Estimated by a model fitted to DFT

According to ML-predicted HSE06, S on N's site next to interstitial Cr in wurtzite GaN in P63mc (remark: shallow levels aren't counted) has a (4+/3+) charge transition level above the VBM of 0.09 eV. According to estimated HSE06, a K_i-As_Si pair in low quartz (silica) (remark: shallow levels aren't counted) has a (+/0) charge transition level above the VBM of 3.02 eV.